Learned estimates of DFT results for materials that may not exist (not first-principles results).

We ran ML-r2SCAN on HgBi2Se4 [Fd-3m] (at 300 K) and found that its isotopically pure lattice thermal conductivity is 0.80 W/m-K.
When monolayer GaS on MoSi2(110) is calculated with ML-r²SCAN+rVV10 with HSE06 band edges (remark: this method failed a lab check), the electron Schottky barrier is 0.54 eV.
We ran ML-r²SCAN+rVV10 on cubic Ga₇AlAs₈ [F4̄3m] and found that its Tr(κ_L)/3 of the isotopically pure material at 300 K (BTE, r2SCAN functional) is 37 W/m-K.
When CaAgSn3 [R3m] is calculated with ML-r²SCAN+rVV10, the heat of formation is -0.26 eV/atom.
We ran ML-r2SCAN on a Si₃Ta gate electrode on a-SiO₂ (remark: a learned potential made the glass; this method failed a lab check) and found that its Φ_m,eff is 4.31 eV.
When amorphous Hf84Lu16 oxynitride with 49% N is calculated with ML-r²SCAN with HSE06's shift (remark: a learned potential made the glass; this method failed a lab check), the estimated optical band gap (Tauc) is 3.24 eV.
When KHf3Bi4As [P6/mmm] is calculated with ML-r2SCAN, the bulk modulus is 30.8 GPa.
We ran ML-HSE06 on amorphous As10S90 (remark: a learned potential made the glass) and found that its estimated E_g excluding tail states is 3.14 eV.
We ran ML-r2SCAN on tetragonal TbMgPb [I4/mmm] and found that its Drude plasma frequency is 2.97 eV.
When SrCuSi [P21/c] is calculated with ML-r2SCAN, the modulus of rigidity (G) is 30.0 GPa.
We ran ML-r2SCAN on a neutral Th monovacancy in monoclinic NaTh₂(AsO₄)₃ [Cc] (Th-rich) and found that its formation energy E_f is 16.28 eV.
When the (1 0 0) facet of orthorhombic CsK₂Cu₃As₂S₆ [Cmc2₁] (from the bulk band edges) is calculated with ML-r²SCAN+rVV10, the VBM depth below vacuum is 3.94 eV.
We ran ML-r²SCAN+rVV10 on a neutral Ag monovacancy in tetragonal AgIn₂SbTe₂ [I4̄m2] (Ag-rich) and found that its formation energy E_f is 0.35 eV.
We ran ML-r²SCAN+rVV10 with HSE06 band edges on face-centered cubic Al(111) deposited on cubic CaS(100) (remark: this method failed a lab check) and found that its electron Schottky barrier is 0.93 eV.
We ran ML-HSE06+SOC on a CdTe/MgTe₀.₇₅Se₀.₂₅ heterostructure (substrate: In₀.₃₇₅Ga₀.₆₂₅Sb(001)) (remark: this method failed a lab check) and found that its conduction band offset E_c(MgSe₀.₂₅Te₀.₇₅) − E_c(CdTe) is 0.77 eV.
We ran ML-r2SCAN on monoclinic Sc₂TaS₆ [P2₁/c] and found that its Drude plasma frequency is 1.59 eV.
We ran ML-r2SCAN on amorphous Co–Ta–P alloy (72 at.% Co, 12 at.% Ta and 16 at.% P) (remark: a learned potential made the glass) and found that its ρ is 9.92 g/cm^3.
We ran ML-r2SCAN on the (102) surface of FeNi7Ag4H12 [P4/nmm] and found that its E_vac − E_F is 4.59 eV.
We ran ML-r²SCAN+rVV10 on a-Si-Hf-O (cation ratio Si:Hf = 84:16) (remark: a learned potential made the glass) and found that its ρ is 3.13 g/cm^3.
We ran ML-r2SCAN on amorphous lanthanum gallium oxide (La₀.₆₄Ga₀.₃₆O₁.₅) (remark: a learned potential made the glass) and found that its total dielectric constant (electronic + ionic) is 20.8.
When hexagonal Sc₁₆Al₃CrSe₈ [P6̄m2] is calculated with ML-r2SCAN, the bulk modulus is 78 GPa.
When amorphous phosphorus hafnium oxide (Hf/(P+Hf) = 0.15) is calculated with ML-r²SCAN+rVV10 (remark: a learned potential made the glass), the per-atom formation energy is -2.48 eV/atom.
When a Sc dopant on a Hf site in tetragonal CaHfV₂O₈ [I4̄m2] is calculated with ML-r²SCAN with HSE06 band edges (remark: further charges may be stable), the E(−/0) - E_VBM is 0.76 eV.
We ran ML-HSE06+SOC on a GaSb₀.₄₃₇₅As₀.₅₆₂₅/In₀.₁₈₇₅Al₀.₈₁₂₅As₀.₀₆₂₅P₀.₉₃₇₅ heterostructure (substrate: InP(001)) (remark: this method failed a lab check) and found that its conduction band offset E_c(In₀.₁₈₇₅Al₀.₈₁₂₅As₀.₀₆₂₅P₀.₉₃₇₅) − E_c(GaAs₀.₅₆₂₅Sb₀.₄₃₇₅) is -0.02 eV.